Machine-learning estimates for known or invented materials (not calculations).

We ran ML-r²SCAN on MoNbO2 (space group P63/mmc) and found that its net magnetic moment is 0.000 μB per atom.
We ran ML-r²SCAN on CrTe6Zr3 (space group C2/m) and found that its net magnetic moment is 0.002 μB per atom.